Task: estimate the ML-r2SCAN result for Na2Mg2AsP (P4mm).
Answer: birefringence 0.196

Q: What does ML-HSE06 give for magnesium rhodium fluoride (MgRhF₆) (C2/m)?
A: The birefringence is 0.050.

Q: What does ML-r2SCAN+U and HSE06 give for MnSb2SiO6 (P-1)?
A: The birefringence is 0.142.

Q: What does ML-r2SCAN give for lanthanum hafnium oxide (La₄Hf₃O₁₂) (Cmc2₁)?
A: The birefringence is 0.048.